Approximate values: calculated results with some random noise added.

The approximate HSE06+SOC functional places the impurity segregation energy from the bulk for a-Pt0.50Si0.50/Si (contact sample 2, dopant: B_Si, plane 3, site 4, NN: 4 Si) at 0.1 eV.
The approximate HSE06 value of the (2-/4-) thermodynamic transition level below the conduction band edge for a vacancy of Ga next to interstitial F in wurtzite GaN (P63mc) (remark: v_Ga–F_i(-4) may not be converged; v_Ga–F_i can rearrange into a lower defect) is 0.40 eV.
Method: approximate HSE06; property: binding energy of the complex (positive if bound) for neutral defects; structure: the Mg_Si-C_i associate in 4H-SiC (P63mc) (remark: Mg_Si–C_i can rearrange into a lower defect); value: 3.4 eV.
What does approximate r2SCAN give for the highest transition-state energy among solute hops of diffusion of the Zr_Ag-V_Ag complex in fcc Ag? 1.51 eV.
For a system consisting of CdTe/Hg0.125Cd0.875Se0.0625Te0.9375 on CdTe(110), the approximate HSE06+SOC ΔEc (second layer relative to the first layer) is about -0.25 eV.
For the Be_Al-Be_Al associate in wurtzite AlN (remark: the host may rearrange around Be_Al–Be_Al(+1)), we find the approximate HSE06 metastable (1+/0) thermodynamic transition level below the conduction band edge to be 4.88 eV.
Property: (1+/0) thermodynamic transition level above the valence band edge; system: F on O's site next to a vacancy of O in α-Al2O3 (R-3c); approximate r2SCAN value: about 5.85 eV.
The entry for Al on Si's site next to Au on Si's site in diamond cubic Si (Fd-3m) records the approximate HSE06 binding energy of the complex (positive if bound) for Fermi level in the middle of the gap as 0.6 eV.
For the S_O-S_O associate in beta-Ga2O3 (remark: S_O–S_O(+4) may not be converged; the host may rearrange around S_O–S_O(+4)), approximate HSE06 gives the metastable (4+/3+) thermodynamic transition level above the valence band edge as 0.89 eV.
Question: For a Hf3Ta gate on a-SiO2 (remark: a learned potential made the glass), what is the work of separation with slabs frozen at the interface geometry in approximate r2SCAN? Answer: about 3.39 J m⁻².
Result for a Σ11(113) grain boundary in Mo with S in hole 3 and its roomy atom taken out, approximate LDA (Quantum ESPRESSO, on a learned potential's structure) level, energy of segregation per defect: about -0.34 eV.
System: the Al_Zr-Ta_Hf associate in HfZrO4 (Pc, ordered arrangement of the alloy atoms); functional: approximate HSE06; (0/1-) thermodynamic transition level above the valence band edge: 4.9 eV.
Entry for 1L-CdCl2/1L-In2Se3-tet: approximate r2SCAN+rVV10 with HSE06 band edges ΔEc (top layer relative to the bottom layer) = about 0.6 eV.
Checked the approximate HSE06 (1+/0) thermodynamic transition level below the conduction band edge for the Al_Sc defect in cubic Sc2O3 (Ia-3) and got about 4.92 eV.
Next is the N_O-H_i associate in baddeleyite (ZrO2), where approximate HSE06 puts the metastable (1-/2-) thermodynamic transition level below the conduction band edge at 1.60 eV.
Approximate r2SCAN+rVV10 with HSE06 band edges puts the ΔEv (film relative to the substrate) for P-3m1 ThCu2P2(0001) on P63/m Si3N4(0001) at 0.8 eV.
For the ΔEc (second layer relative to the first layer) for the PbHfO3–SrSnO3 heterointerface (substrate: SrSnO3(001)) (remark: this method failed a lab check: barrier for electrons), the approximate dielectric-dependent hybrid+SOC value is -0.7 eV.
